Estimates from a network trained on simulations for known or invented materials

According to ML-HSE06, triclinic Te15Mo3Ir2W6Se9 (#1) has a predicted energy gap of 0.95 eV.

According to ML-HSE06, monoclinic SrMgCl4 (#13) has a predicted energy gap of 6.64 eV.

At the ML-HSE06 level, tetragonal BaRu4Sn6 (#121) shows a predicted energy gap of 0.00 eV.

According to ML-G0W0 with spin-orbit coupling, Al2Fe4NiRh (Fm-3m) has a predicted energy gap of 0.29 eV.